ML estimates for possibly hypothetical materials (not calculations)

ML-r2SCAN run on amorphous Si40Ca31Mg15B14 oxide (remark: a learned potential made the glass) finished: dielectric constant κ (static) = 7.8
ML-r2SCAN run on 28.2La2O3–44.9TiO2–26.9GeO2 glass (mol%) (remark: a learned potential made the glass) finished: dielectric constant κ (static) = 20.2
ML-r2SCAN run on 29.3P2O5–57.1MgO–13.6In2O3 glass (mol%) (remark: a learned potential made the glass) finished: dielectric constant κ (static) = 8.3
ML-r2SCAN run on amorphous Si58Li26Zr16 oxide (remark: a learned potential made the glass) finished: dielectric constant κ (static) = 7.02
ML-r2SCAN run on Ti14Se31Te55 glass (remark: a learned potential made the glass) finished: dielectric constant κ (static) = 26.9
ML-r2SCAN run on amorphous In81Sn19 oxide (remark: a learned potential made the glass) finished: dielectric constant κ (static) = 16.0
ML-r2SCAN run on amorphous Ta84Al9Y7 oxynitride with 60% N (remark: a learned potential made the glass) finished: dielectric constant κ (static) = 24.6
ML-r2SCAN run on amorphous Si40Y36Al24 oxide (remark: a learned potential made the glass) finished: dielectric constant κ (static) = 9.7
ML-r2SCAN run on Si62C30N8 glass (2.418 g/cc) (remark: a learned potential made the glass) finished: dielectric constant κ (static) = 14.7
ML-r2SCAN run on 73.2SiO2–18.9B2O3–3Al2O3–4.9BaO glass (mol%) (remark: a learned potential made the glass) finished: dielectric constant κ (static) = 4.28
ML-r2SCAN run on H33B34Ge24N9 glass (2.296 g/cc) (remark: a learned potential made the glass) finished: dielectric constant κ (static) = 14.0
ML-r2SCAN run on Ge57Sn10S20Te13 glass (remark: a learned potential made the glass) finished: dielectric constant κ (static) = 28.8
ML-r2SCAN run on amorphous Ni78Ti12Ta10 oxide (remark: a learned potential made the glass) finished: dielectric constant κ (static) = 15.3
ML-r2SCAN run on amorphous Ta44Fe30Y26 oxide (remark: a learned potential made the glass) finished: dielectric constant κ (static) = 18.6
ML-r2SCAN run on Si0.6Hf0.36Y0.04O0.792N0.792 glass (remark: a learned potential made the glass) finished: dielectric constant κ (static) = 12.2
ML-r2SCAN run on Bi2O3 glass (remark: a learned potential made the glass) finished: dielectric constant κ (static) = 25.4
ML-r2SCAN run on 90.1GeO2–9.9Bi2O3 glass (mol%) (remark: a learned potential made the glass) finished: dielectric constant κ (static) = 8.2
ML-r2SCAN run on 16.3Ta2O5–30.2SnO2–27.9TiO2–25.6ZrO2 glass (mol%) (remark: a learned potential made the glass) finished: dielectric constant κ (static) = 19.7
ML-r2SCAN run on 52.7Al2O3–32.1HfO2–15.3ZrO2 glass (mol%) (remark: a learned potential made the glass) finished: dielectric constant κ (static) = 12.3
ML-r2SCAN run on Ge22Se60Te18 glass (remark: a learned potential made the glass) finished: dielectric constant κ (static) = 10.6
ML-r2SCAN run on Si0.43W0.32Al0.25O0.857N0.892 glass (remark: a learned potential made the glass) finished: dielectric constant κ (static) = 10.3
ML-r2SCAN run on 42.9Nb2O5–32.9TiO2–24.3TeO2 glass (mol%) (remark: a learned potential made the glass) finished: dielectric constant κ (static) = 25.7
ML-r2SCAN run on amorphous Si42Mg26N22Zr10 oxide (remark: a learned potential made the glass) finished: dielectric constant κ (static) = 7.7
ML-r2SCAN run on amorphous As25Ge8Se49Te18 (remark: a learned potential made the glass) finished: dielectric constant κ (static) = 12.8